{"compound": "BaNiCuSn", "space_group": "F-43m", "method": "ML-r²SCAN", "enthalpy of formation [eV per atom]": -0.14}
{"compound": "InAsP (P fraction 0.5625)/Hg0.375Cd0.625S0.375Se0.625 interface on a (001) CdSe substrate", "method": "ML-HSE06+SOC", "remark": "this method failed a lab check", "conduction-band offset (second layer minus the first layer) [eV]": -0.32}
{"compound": "amorphous Ge38Te10Se52", "method": "an ML model of a learned potential", "density ρ [g cm⁻³]": 4.49}
{"compound": "PrNiZn4", "space_group": "P-6m2", "method": "ML-r²SCAN", "ħω_p [eV]": 4.41}
{"compound": "niobium dinitride (NbN2)", "space_group": "I4/mmm", "system": "(103) surface", "method": "ML-r²SCAN", "electron work function [eV]": 4.14}
{"compound": "bcc niobium", "system": "Si as a dilute alloying solute", "method": "ML-r²SCAN", "heat of solution ΔH_sol from the pure element [eV]": -1.10}
{"compound": "Ba3(BO3)2", "space_group": "C2/c", "system": "at 300 K", "method": "ML-r²SCAN", "isotope-pure lattice thermal conductivity (LTC) [W/m-K]": 1.31}
{"compound": "Cs2NaFeCl6", "space_group": "Fm-3m", "system": "(110) surface", "method": "ML-r²SCAN", "IP [eV]": 6.69}
{"compound": "P63/mmc CuS (0001)/P-3m1 AgScSe2 (10-12) stack", "method": "ML-r²SCAN+rVV10 with HSE06 band edges", "remark": "this method failed a lab check", "φBn [eV]": 0.55}
{"compound": "ZrMoAl6", "space_group": "P4/mmm", "system": "(001) surface", "method": "ML-r²SCAN", "electron work function [eV]": 3.98}
{"compound": "Sc2HfTaRu4", "space_group": "R-3m", "method": "ML-r²SCAN", "estimated bandgap [eV]": 0.00}
{"compound": "InP/GaAs0.4375Sb0.5625 on In0.625Al0.375As(001)", "method": "ML-HSE06+SOC", "remark": "this method failed a lab check", "conduction-band offset (second layer minus the first layer) [eV]": 0.15}
{"compound": "Ir3Sr on amorphous ZrO2", "method": "ML-r²SCAN", "remark": "a learned potential made the glass", "work of separation W_sep without relaxation [J/m²]": 2.34}
{"compound": "amorphous HfSiTiOx (Hf:Si:Ti = 59:31:10)", "method": "ML-r²SCAN+rVV10", "remark": "a learned potential made the glass", "Young's modulus of elasticity [GPa]": 111}
{"compound": "P42/nmc ZrO2(001) on Pnma LaGaO3(100)", "method": "ML-r²SCAN+rVV10 with HSE06 band edges", "valence-band offset (film minus the substrate) [eV]": -0.19}
{"compound": "BeIn2Se4", "space_group": "Fd-3m", "method": "ML-r²SCANh", "estimated bandgap [eV]": 1.55}